Please note that all values here are machine-learned estimates of the indicated method's results, not actual calculations or measurements. Some random noise has been added.

The ML-HSE06 result for the defect binding energy (pair and separate parts all uncharged, positive means bound) of a pair of adjacent defects in Ge comprising the Mo_i defect and one Ru atom in an interstitial position is about 1.5 eV.
Applied to a substitutional S atom at the SiGe(001) face beneath a layer of amorphous SiO1.22N0.52 (remark: an idealized interface; a learned potential made the glass), ML-r2SCAN gives the interfacial dopant segregation energy as -1.74 eV.
ML-r2SCAN work of separation (relaxed, with the impurity staying on whichever surface gives the lower energy) for the Ru(0001)/Zr-ended aluminium diboride-type ZrB2(0001) stack with H at a dose of 1.2e15 cm^-2 between the layers (remark: not checked against measurements): 2.1 J/m².
Checked the ML-r2SCAN interfacial work of separation (both surfaces relaxed, impurity retained by the one that binds it more strongly) for TiN(001) in contact with N-ended ε-Fe2N-type Ta2N(-12-11) across an interface containing a sheet density of 1.4e15 N atoms per cm² (remark: not checked against measurements) and got about 0.03 J/m2.
For an extra F atom between lattice sites held at the Be2V cluster in Si, the interstitial detachment energy (cost of moving the added interstitial far from the cluster, all species neutral) expected from ML-HSE06 is 3.2 eV.
Applied to an interstitial Fe atom and La at a site normally held by Ge in adjacent positions in the SiGe (F-43m) lattice (remark: all defects neutral), ML-HSE06 gives the pairwise binding energy as about 2.48 eV.
The ML-HSE06 pair stabilization energy (energy saved by combining two neutral defects into a neutral complex) for a defect pair in SiGe with La substituting for Ge next to one vanadium atom in an interstitial position is 1.9 eV.
This section concerns an interface between Mo2C (ζ-Fe2N type) and SiGe(001) containing a substitutional Zn atom (remark: an idealized interface), whose interface segregation energy (referenced to the dopant inside the semiconductor, negative if the best interface site attracts it) in ML-r2SCAN is -1.26 eV.
Going by ML-r2SCAN, the best-site segregation energy for the Nb interstitial where TaNi2 (relaxed from COD 1522278) meets SiGe(001) (remark: an idealized interface) should be -2.6 eV.
Method: ML-HSE06; property: association energy (energy released on pairing, with all species neutral); structure: Ca on the Si sublattice and the Ti_i defect on neighbouring sites in Si; value: 2.6 eV.
If ML-HSE06 is used for BN (P63/mmc) with a single Se atom replacing N sitting right next to the Pd_i defect, the resulting pairing energy (isolated neutral defects minus neutral pair, positive if bound) is 2.1 eV.
Going by ML-HSE06, the binding energy (separated minus paired, all defects neutral) for the first-neighbour pair formed by Mn at an interstitial site and a single Al atom replacing Ga in GaP (F-43m) should be 0.7 eV.
What does ML-HSE06 give for the pair dissociation energy (energy needed to split the neutral pair into isolated neutral defects) of N at an interstitial site with the W_Si substitutional defect as its nearest neighbour in Si? 2.61 eV.
Note that the ML-HSE06 defect binding energy (pair and separate parts all uncharged, positive means bound) for the Re_Ge substitutional defect in the first coordination shell of the Ni_i defect in SiGe is about 1.8 eV.
Note that the ML-HSE06 neutral-pair binding energy for an added F atom on top of the layer and the Cd-on-W substitution in adjacent positions in the monolayer WSe2 lattice is 1.68 eV.
Turning to an interface between Ir and Ge(001) containing a single P atom replacing Ge (remark: an idealized interface), the ML-r2SCAN energy of segregation (dopant at the optimal interface site minus dopant in the semiconductor) amounts to about -1.5 eV.
We consider a vacancy decorated with three N on adjacent substitutional sites in germanium, for which the ML-HSE06 total binding energy (fully separated minus clustered, neutral charge states throughout) is about 5.38 eV.
